Estimated by a model fitted to DFT

| formula | theory | remark | interfacial work of separation [J m-2] |
|---|---|---|---|
| Li(110)–WO2(100) interface | ML-estimated r2SCAN+rVV10 | this method has passed no lab check, and failed one on pairs that react | 1.88 |
| film of R-3m Ge4As2Te7(0001) on R3m InSe(0001) | ML-estimated r2SCAN+rVV10 | - | 0.28 |
| film of P63mc BeO(10-10) on Fm-3m NiO(100) | ML-estimated r2SCAN+rVV10 | - | 0.98 |
| Cu(001)–HfN(001) interface | ML-estimated r2SCAN+rVV10 | this method has passed no lab check, and failed one on pairs that react | 2.74 |
| P4/mmm NbIr(110) on P-6m2 NbN(10-11) | ML-estimated r2SCAN+rVV10 | - | 4.49 |
| Cmcm NiB(111) on I-43d Th3Sb4(110) | ML-estimated r2SCAN+rVV10 | this method failed a lab check: work of separation | 1.88 |
| film of I4/mcm Mo5Si3(110) on Fd-3m MgCu2(110) | ML-estimated r2SCAN+rVV10 | - | 3.49 |
| film of Pm-3m YAg(100) on P42/mnm IrO2(101) | ML-estimated r2SCAN+rVV10 | - | 6.21 |
| Pnma Cd2GeAs4(100) on R-3m KNdS2(0001) | ML-estimated r2SCAN+rVV10 | - | 0.39 |
| Pn-3m Ag2O(100) on Fm-3m Li3Sb(100) | ML-estimated r2SCAN+rVV10 | - | 2.82 |
| film of Fm-3m Al(111) on Pm-3n Nb3Sn(110) | ML-estimated r2SCAN+rVV10 | - | 4.34 |
| film of Fd-3m YRh2(100) on R-3m BaTiF6(10-10) | ML-estimated r2SCAN+rVV10 | this method failed a lab check: work of separation | 0.91 |
| film of R-3m CaCN2(01-12) on Fm-3m SnTe(100) | ML-estimated r2SCAN+rVV10 | - | 0.37 |
| film of P63/mmc Sr(10-11) on I4/mcm CuAl2(110) | ML-estimated r2SCAN+rVV10 | - | 1.8 |
| Co(0001)–TiSi-terminated Ti5Si3(10−11) interface | ML-estimated r2SCAN+rVV10 | this method has passed no lab check, and failed one on pairs that react | 3.75 |
| W(110) on NaCl(001) (rock salt structure) | ML-estimated r2SCAN+rVV10 | this method failed a lab check: a work of adhesion's change between two substrates | 0.4 |